## monoclinic Dy-Th-Fe compound Dy3ThFe3 (space group C2/m), neutral point defect v_Dy, Dy-rich
ML-DFT-r2SCAN results
defect formation enthalpy ΔH_f: 2.1 eV

## LuCo4B (space group P6/mmm), neutral B vacancy, B-rich
ML-DFT-r2SCAN results
defect formation enthalpy ΔH_f: 1.6 eV

## tetragonal Tl2AsSe (space group P4/mmm), neutral point defect v_Se, Se-rich
ML-DFT-r2SCAN results
defect formation enthalpy ΔH_f: 1.0 eV

## monoclinic Na2YSbTe4 (space group C2), neutral point defect v_Sb, Sb-rich
ML-r²SCAN+rVV10 results
defect formation enthalpy ΔH_f: 2.2 eV

## monoclinic copper silver phosphide Cu3AgP8 (space group Pc), neutral point defect v_Cu, Cu-rich
ML-DFT-r2SCAN results
defect formation enthalpy ΔH_f: 1.0 eV

## monoclinic LaSbS3 (space group P2_1/c), neutral point defect v_Sb, Sb-rich
ML-r²SCAN+rVV10 results
defect formation enthalpy ΔH_f: 1.9 eV

## CaCu2SiS4 (space group I-42m), neutral Ca vacancy, Ca-rich
ML-DFT-r2SCAN results
defect formation enthalpy ΔH_f: 4.6 eV

## orthorhombic Pt-Sn-Bi compound Pt3SnBi2 (space group Cmcm), neutral point defect v_Sn, Sn-rich
ML-r²SCAN+rVV10 results
defect formation enthalpy ΔH_f: 2.3 eV

## monoclinic cadmium beryllium telluride Cd2BeTe3 (space group Cc), neutral point defect v_Te, Te-rich
ML-r²SCAN+rVV10 results
defect formation enthalpy ΔH_f: 2.6 eV

## monoclinic cobalt tungsten nitride CoW23N48 (space group C2), neutral point defect v_N, N-rich
ML-DFT-r2SCAN results
defect formation enthalpy ΔH_f: 0.7 eV

## tetragonal La8Al2SbAsP2 (space group I4/mmm), neutral point defect v_La, La-rich
ML-r²SCAN+rVV10 results
defect formation enthalpy ΔH_f: 1.5 eV

## monoclinic barium hafnium oxide Ba5Hf8O21 (space group C2/c), neutral point defect v_Hf, Hf-rich
ML-DFT-r2SCAN results
defect formation enthalpy ΔH_f: 15.3 eV

## cubic Sc-Ru compound ScRu (space group Pm-3m), neutral point defect v_Sc, Sc-rich
ML-DFT-r2SCAN results
defect formation enthalpy ΔH_f: 4.5 eV

## rhombohedral rubidium barium magnesium fluoride RbBa2Mg2F9 (space group R3m), neutral point defect v_Rb, Rb-rich
ML-DFT-r2SCAN results
defect formation enthalpy ΔH_f: 7.7 eV

## tetragonal calcium americium nitride Ca4AmN5 (space group I4/m), neutral point defect v_N, N-rich
ML-DFT-r2SCAN results
defect formation enthalpy ΔH_f: 0.4 eV

## orthorhombic scandium yttrium sulfide Sc2YS (space group Cmcm), neutral point defect v_Y, Y-rich
ML-DFT-r2SCAN results
defect formation enthalpy ΔH_f: 2.4 eV

## tetragonal Ca-Ir-Hf compound CaIr2Hf2 (space group P4/nmm), neutral point defect v_Ir, Ir-rich
ML-DFT-r2SCAN results
defect formation enthalpy ΔH_f: 2.8 eV

## orthorhombic cadmium beryllium oxide Cd3Be2O5 (space group Pca2_1), neutral point defect v_Cd, Cd-rich
ML-DFT-r2SCAN results
defect formation enthalpy ΔH_f: 4.6 eV

## orthorhombic lutetium hafnium carbide Lu3HfC4 (space group Cmmm), neutral point defect v_C, C-rich
ML-DFT-r2SCAN results
defect formation enthalpy ΔH_f: -0.1 eV

## SrCuSeF (space group P4/nmm), neutral F vacancy, F-rich
ML-DFT-r2SCAN results
defect formation enthalpy ΔH_f: 6.7 eV

## rhombohedral Ca-Ag-Ga compound CaAg9Ga2 (space group R-3m), neutral point defect v_Ga, Ga-rich
ML-DFT-r2SCAN results
defect formation enthalpy ΔH_f: 0.7 eV

## monoclinic aluminum sulfide Al5S8 (space group C2/m), neutral point defect v_Al, Al-rich
ML-DFT-r2SCAN results
defect formation enthalpy ΔH_f: 4.3 eV

## trigonal YCrTeSe6 (space group P-31c), neutral point defect v_Se, Se-rich
ML-r²SCAN+U results
defect formation enthalpy ΔH_f: 1.0 eV

## monoclinic sodium silver antimonide NaAgSb2 (space group P2_1/m), neutral point defect v_Ag, Ag-rich
ML-DFT-r2SCAN results
defect formation enthalpy ΔH_f: 0.4 eV

## monoclinic lithium copper titanium oxide Li3Cu2TiO6 (space group C2), neutral point defect v_O, O-rich
ML-r²SCAN+U results
defect formation enthalpy ΔH_f: 1.3 eV

## hexagonal strontium hafnium nitride SrHf3N4 (space group P6_3/mmc), neutral point defect v_N, N-rich
ML-DFT-r2SCAN results
defect formation enthalpy ΔH_f: 3.9 eV

## Sn2Ge (space group P-1), neutral Sn vacancy, Sn-rich
ML-DFT-r2SCAN results
defect formation enthalpy ΔH_f: 1.7 eV

## orthorhombic cesium yttrium beryllium selenide CsYBeSe3 (space group Cmcm), neutral point defect v_Se, Se-rich
ML-r²SCAN+rVV10 results
defect formation enthalpy ΔH_f: 4.4 eV

## monoclinic Ca6P2Se3 (space group C2/m), neutral point defect v_Se, Se-rich
ML-r²SCAN+rVV10 results
defect formation enthalpy ΔH_f: 4.9 eV

## orthorhombic scandium chromium germanide ScCr6Ge6 (space group Amm2), neutral point defect v_Sc, Sc-rich
ML-DFT-r2SCAN results
defect formation enthalpy ΔH_f: 3.0 eV

## triclinic La8ScTi3Ru4O24 (space group P-1), neutral point defect v_O, O-rich
ML-DFT-r2SCAN results
defect formation enthalpy ΔH_f: 4.8 eV

## orthorhombic K2NaNpAl7Ga5O20 (space group P2_12_12_1), neutral point defect v_O, O-rich
ML-DFT-r2SCAN results
defect formation enthalpy ΔH_f: 4.8 eV